Estimates for ideal, clean interfaces

When cubic PbS(100) covered by matlockite-type PbBrF(001) is calculated with ML-predicted r2SCAN+rVV10, the work of separation is 0.38 J/m².
We ran ML-predicted r2SCAN+rVV10 on cubic Li2Se(111) covered by α-Th(111) (remark: this method failed a lab check: work of separation) and found that its work of separation is 0.55 J/m².
We ran ML-predicted r2SCAN+rVV10 on rutile RuO2(101) covered by hexagonal Nb2AlC(0001) and found that its work of separation is 5.26 J/m².
When cubic BaO(100) covered by body-centered tetragonal In(101) is calculated with ML-predicted r2SCAN+rVV10 (remark: this method failed a lab check: work of separation), the work of separation is 0.69 J/m².
When Im-3m Nb(100) on F-43m ZnTe(110) is calculated with ML-predicted r2SCAN+rVV10 (remark: this method failed a lab check: work of separation), the work of separation is 2.09 J/m².
When tetragonal AgAuF4(110) covered by cubic Rb2Se(110) is calculated with ML-predicted r2SCAN+rVV10, the work of separation is 1.2 J/m².
We ran ML-predicted r2SCAN+rVV10 on P63/mmc Ti3Al(0001) on Pnma SrZnO2(100) (remark: this method failed a lab check: work of separation) and found that its work of separation is 2.36 J/m².
When P63/mmc PtSb(10-10) on Fm-3m VN(100) is calculated with ML-predicted r2SCAN+rVV10, the work of separation is 0.94 J/m².
We ran ML-predicted r2SCAN+rVV10 on orthorhombic TlF(100) covered by cubic CaF2(110) and found that its work of separation is 0.3 J/m².
We ran ML-predicted r2SCAN+rVV10 on β′-NbRu(101) covered by marcasite-type CuSe2(010) and found that its work of separation is 3.19 J/m².
When hexagonal BN(0001) covered by trigonal NiTe2(0001) is calculated with ML-predicted r2SCAN+rVV10 (remark: this method failed a lab check: work of separation), the work of separation is 0.31 J/m².
We ran ML-predicted r2SCAN+rVV10 on hexagonal K3Bi(0001) covered by trigonal Ti2O(0001) (remark: this method failed a lab check: work of separation) and found that its work of separation is 0.94 J/m².
When La(111) on SrMoO4(112) (scheelite type) is calculated with ML-predicted r2SCAN+rVV10 (remark: this method failed a lab check: a work of adhesion's change between two substrates), the work of separation is 1.69 J/m².
When Fm-3m Cu(100) on R-3m NiCl2(0001) is calculated with ML-predicted r2SCAN+rVV10 (remark: this method failed a lab check: work of separation), the work of separation is 0.37 J/m².
When Pd(001) on HfSiO4(100) (zircon type) is calculated with ML-predicted r2SCAN+rVV10 (remark: this method failed a lab check: a work of adhesion's change between two substrates), the work of separation is 1.08 J/m².
We ran ML-predicted r2SCAN+rVV10 on Y(0001) on LaAlO3(10−14) (rhombohedral perovskite type) (remark: this method failed a lab check: a work of adhesion's change between two substrates) and found that its work of separation is 2.05 J/m².
We ran ML-predicted r2SCAN+rVV10 on P6/mmm YCo5(0001) on I4/mcm Hf2Ge(101) and found that its work of separation is 4.07 J/m².
We ran ML-predicted r2SCAN+rVV10 on CaCu5-type YCo5(10-10) covered by orthorhombic BaPd(111) and found that its work of separation is 2.84 J/m².
We ran ML-predicted r2SCAN+rVV10 on Fm-3m ThN(111) on Fm-3m Cu(110) and found that its work of separation is 2.99 J/m².
When Rh(001) on NaCl(001) (rock salt type) is calculated with ML-predicted r2SCAN+rVV10 (remark: this method failed a lab check: a work of adhesion's change between two substrates), the work of separation is 0.6 J/m².
We ran ML-predicted r2SCAN+rVV10 on tetragonal Si3Ge(110) [diamond structure (100)] covered by chalcopyrite MgGeP2(001) and found that its work of separation is 2.24 J/m².
When I41md NbAs(001) on P42/mnm Bi2MgO6(100) is calculated with ML-predicted r2SCAN+rVV10 (remark: this method failed a lab check: work of separation), the work of separation is 5.45 J/m².
When tetragonal InGaP2(112) [zincblende (110)] covered by L12 Ni3Si(110) is calculated with ML-predicted r2SCAN+rVV10 (remark: this method failed a lab check: work of separation), the work of separation is 2.94 J/m².
When P4/mmm MnPd(110) on Fm-3m Ag(110) is calculated with ML-predicted r2SCAN+rVV10, the work of separation is 2.38 J/m².
We ran ML-predicted r2SCAN+rVV10 on monoclinic HfTe3(001) covered by tetragonal Ni2B(101) and found that its work of separation is 1.48 J/m².
We ran ML-predicted r2SCAN+rVV10 on I4/mcm V5Si3(110) on Fm-3m Co2MnSi(110) and found that its work of separation is 4.41 J/m².
We ran ML-predicted r2SCAN+rVV10 on WC-type ZrTe(10-11) covered by cubic YH2(111) and found that its work of separation is 1.64 J/m².
We ran ML-predicted r2SCAN+rVV10 on orthorhombic HfSi(210) covered by tetragonal Nb5Si3(100) and found that its work of separation is 3.77 J/m².
When orthorhombic Zr2Se(010) covered by β-WP2(021) is calculated with ML-predicted r2SCAN+rVV10, the work of separation is 2.76 J/m².
We ran ML-predicted r2SCAN+rVV10 on A15 Nb3Au(111) covered by bcc Nb(110) and found that its work of separation is 4.09 J/m².
When orthorhombic LaYO3(100) covered by cubic BAs(110) is calculated with ML-predicted r2SCAN+rVV10, the work of separation is 1.23 J/m².
When orthorhombic ZrSi(001) covered by B2 TiTc(110) is calculated with ML-predicted r2SCAN+rVV10, the work of separation is 3.79 J/m².